This document contains no calculations or measurements, only machine-learned estimates of what each named method would give. Some random noise has been added.

Applied to Al at an interstitial site attached to the dopant-decorated vacancy TeV in germanium, ML-estimated HSE06 gives the capture energy (drop in energy on adding one neutral interstitial to the neutral cluster) as about 4.6 eV.
[ML-estimated r2SCAN] The relaxed interfacial work of separation for Co-ended FeSi-type CoSi(111) covered first with C impurities at 4.0e14 cm⁻² and then with Mo(110) (remark: not checked against measurements) is about 3.4 J/m2.
The ML-estimated r2SCAN+rVV10 number for the relaxed adhesion energy (work per area to split the interface, minimized over which surface keeps the impurity) of Ru(0001) on anti-CdI2-type Ta2C(01-12) with 0.43 ML of C between them (remark: this method has passed no lab check, and failed one on pairs that react) is 4.23 J/m2.
For the pair binding strength (energy by which the neutral pair lies below its separate neutral constituents) of an extra B atom between lattice sites with interstitial Ag as its nearest neighbour in WSe2 (P63/mmc), ML-estimated HSE06 yields 0.89 eV.
The ML-estimated HSE06 prediction for the pair binding energy of C containing an interstitial Mn atom and Ru on the C sublattice as nearest neighbours (remark: all defects neutral) is about 4.3 eV.
Density functional theory with ML-estimated HSE06 puts the pairing energy (isolated neutral defects minus neutral pair, positive if bound) for the product of Sc at an interstitial site falling into a vacancy on the Sb sublattice in zinc-blende GaSb at 2.0 eV.
Next is the vacancy-centred Si4V cluster in germanium with Fe at an interstitial site attached (remark: all defects neutral), where ML-estimated HSE06 puts the incremental interstitial binding energy at 4.27 eV.
The ML-estimated HSE06 functional places the neutral-state binding energy for Ag on the Ge sublattice paired with a substitutional Zn atom at nearest-neighbour distance in germanium at 0.6 eV.
We consider the Ti2In5 (relaxed from COD 7222709)/SiGe(001) interface with a single Li interstitial (remark: an idealized interface), for which the ML-estimated r2SCAN energy of segregation (dopant at the optimal interface site minus dopant in the semiconductor) is -0.9 eV.
When Li on the Ge sublattice next to a single Cr atom replacing Ge in germanium is treated with ML-estimated HSE06, the defect binding energy (pair and separate parts all uncharged, positive means bound) is 1.5 eV.
For the W interstitial and Au at an interstitial site in adjacent positions in the crystalline InGaZnO4, with Ga and Zn ordered in rows lattice, we find the ML-estimated HSE06 neutral-state binding energy to be 1.3 eV.
At the ML-estimated HSE06 level, the complex binding energy (sum of the two neutral formation energies minus that of the neutral pair) for the V_Ga defect and one P atom in place of a host N atom in adjacent positions in the GaN (P63mc) lattice is 4.11 eV.
